{"formula": "In0.1875Al0.75Ga0.0625As/MgSeTe (31.25% Te) heterojunction, (001) orientation, at the in-plane lattice constant of InP", "xc": "ML-HSE06 with spin–orbit coupling", "predicted Eg(In0.1875Al0.75Ga0.0625As) [eV]": 1.75}
{"formula": "CdMgS (25% Cd)/AlAsP (37.5% P) heterojunction, (110) orientation, at the in-plane lattice constant of GaAs", "xc": "ML-HSE06 with spin–orbit coupling", "predicted Eg(Cd0.25Mg0.75S) [eV]": 3.69}
{"formula": "InGaSb (12.5% In)/In0.25Al0.75As0.1875Sb0.8125 heterojunction, (001) orientation, at the in-plane lattice constant of InAs", "xc": "ML-HSE06 with spin–orbit coupling", "predicted Eg(In0.125Ga0.875Sb) [eV]": 0.465}
{"formula": "SiGe (21.875% Ge)/SiGe (53.125% Ge) heterojunction, (001) orientation, at the in-plane lattice constant of Si0.875Ge0.125", "xc": "ML-HSE06 with spin–orbit coupling", "predicted Eg(Si0.78125Ge0.21875) [eV]": 1.01}
{"formula": "GaAs0.9375Sb0.0625/GaAs on Ge(110)", "xc": "ML-HSE06 with spin–orbit coupling", "predicted Eg(GaAs0.9375Sb0.0625) [eV]": 1.17}
{"formula": "In0.75Ga0.25As0.6875P0.3125/InP heterojunction, (001) orientation, at the in-plane lattice constant of Si0.0625Ge0.9375", "xc": "ML-HSE06 with spin–orbit coupling", "predicted Eg(In0.75Ga0.25As0.6875P0.3125) [eV]": 0.80}
{"formula": "AlGaAs (6.25% Al)/Zn0.8125Mg0.1875S0.125Se0.875 heterojunction, (001) orientation, at the in-plane lattice constant of InP", "xc": "ML-HSE06 with spin–orbit coupling", "predicted Eg(Al0.0625Ga0.9375As) [eV]": 0.76}
{"formula": "GaAsSb (56.25% Sb)/Hg0.25Zn0.375Mg0.375S0.0625Se0.9375 heterojunction, (001) orientation, at the in-plane lattice constant of InP", "xc": "ML-HSE06 with spin–orbit coupling", "predicted Eg(GaAs0.4375Sb0.5625) [eV]": 0.70}
{"formula": "AlAsSb (62.5% Sb)/AlAs heterojunction, (001) orientation, at the in-plane lattice constant of AlAs0.875Sb0.125", "xc": "ML-HSE06 with spin–orbit coupling", "predicted Eg(AlAs0.375Sb0.625) [eV]": 1.12}
{"formula": "InGaSb (25% In)/In0.125Al0.8125Ga0.0625As heterojunction, (001) orientation, at the in-plane lattice constant of InAs", "xc": "ML-HSE06 with spin–orbit coupling", "predicted Eg(In0.25Ga0.75Sb) [eV]": 0.408}
{"formula": "InAlN (31.25% In)/Mg0.125Cd0.1875Zn0.6875O heterojunction, (0001) orientation, at the in-plane lattice constant of GaN", "xc": "ML-HSE06 with spin–orbit coupling", "predicted Eg(In0.3125Al0.6875N) [eV]": 2.84}
{"formula": "InGaP (81.25% In)/InAlAs (50% In) heterojunction, (001) orientation, at the in-plane lattice constant of InAs", "xc": "ML-HSE06 with spin–orbit coupling", "predicted Eg(In0.8125Ga0.1875P) [eV]": 0.85}